Approximate values: calculated results with some random noise added.

The approximate r2SCAN (VASP, relaxed) data give the shift in the Schottky barrier for electrons for substitutional S on Si site 1 (1 Ge and 3 Si neighbors) in layer 4 of the a-Ti0.33(Si,Ge)0.67/Si0.5Ge0.5 interface (sample 4) as about -0.33 eV.
The approximate HSE06 (VASP, unrelaxed, k points: 2) value of the shift in the Schottky barrier for electrons for the P-for-Si substitution in layer 1 of a-Ti0.50Si0.50/Si interface sample 11 (site 3, NN: 6 Ti + 2 Si) is -0.1 eV.
This section concerns As for Si in plane 2 (site 1, with 4 Si as neighbours) at a contact of amorphous Mo0.33Si0.67 on Si, sample 4, whose shift in the Schottky barrier for electrons in approximate HSE06 + spin-orbit coupling is -0.42 eV.
System: B substituting for Ge in plane 4 (site 3, 2 Ge and 2 Si neighbors) at the a-Ti0.50(Si,Ge)0.50/Si0.5Ge0.5 interface, sample 1; functional: approximate HSE06 + spin-orbit coupling; shift in the Schottky barrier for electrons: 0.9 eV.
Evaluating the shift in the Schottky barrier for electrons for B_i in the a-Ti0.50(Si,Ge)0.50 layer of a contact to Si0.5Ge0.5 (site 3, coordination 3 Ti + 4 Ge + 1 Si, sample 16) with approximate HSE06 + spin-orbit coupling gives about 0.1 eV.
The shift in the Schottky barrier for electrons obtained with approximate HSE06 (Ansatz, unrelaxed, k points: 2) for As_Si in the film at the a-Co0.50Si0.50/Si interface (sample 1, site 2, neighbors: 4 Co, 2 Si) is about -0.08 eV.
We report the approximate r2SCAN (Ansatz, on VASP's structure) shift in the Schottky barrier for electrons for P_Si in the film at the a-Ni0.50Si0.50/Si interface (sample 3, site 1, neighbors: 1 Ni, 3 Si) as -0.2 eV.
Approximate HSE06 + spin-orbit coupling | substitutional As on Si site 2 (2 Ge and 2 Si neighbors) in layer 1 of the a-Ti0.50(Si,Ge)0.50/Si0.5Ge0.5 interface (sample 11) | shift in the Schottky barrier for electrons | about -0.47 eV
For the Se-for-Ge substitution in layer 1 of a-Ti0.50Ge0.50/Ge interface sample 1 (site 3, NN: 2 Ti + 3 Ge), we find the approximate r2SCAN (VASP, relaxed) shift in the Schottky barrier for electrons to be 0.0 eV.
The approximate r2SCAN (VASP, relaxed) shift in the Schottky barrier for electrons for B for Si in plane 1 (site 1, with 1 Ti, 1 Ge and 3 Si as neighbours) at a contact of amorphous Ti0.50(Si,Ge)0.50 on Si0.5Ge0.5, sample 1 is about 0.22 eV.
In this work, the shift in the Schottky barrier for electrons for P_i in the a-Ti0.50(Si,Ge)0.50 layer of a contact to Si0.5Ge0.5 (site 3, coordination 2 Ti + 2 Ge + 2 Si, sample 17) at the approximate HSE06 + spin-orbit coupling level is about 0.1 eV.
Within the approximate HSE06 + spin-orbit coupling approximation, the shift in the Schottky barrier for electrons for B substituting for Si in plane 2 (site 5, 4 Si neighbors) at the a-Ti0.50Si0.50/Si interface, wide sample 6 takes the value 0.1 eV.
The shift in the Schottky barrier for electrons that approximate r2SCAN (VASP, unrelaxed) assigns to arsenic in place of germanium at site 6, coordinated to 6 Ti and 1 Si, inside the amorphous Ti0.62(Si,Ge)0.38 layer contacting the Si0.5Ge0.5 substrate (sample 2) is -0.1 eV.
The shift in the Schottky barrier for electrons for Ga for Si in plane 5 (site 1, with 4 Si as neighbours) at a contact of amorphous Ti0.50Si0.50 on Si, sample 3, according to approximate r2SCAN (VASP, relaxed), is about 0.95 eV.
Q: What is the approximate r2SCAN (VASP, unrelaxed, k points: 3) shift in the Schottky barrier for electrons for the phosphorus dopant occupying silicon site 3 (surrounded by 4 Si) in atomic plane 5 of wide sample 4 of an amorphous Ti0.50(Si,Ge)0.50 contact to Si0.5Ge0.5? A: -0.47 eV.
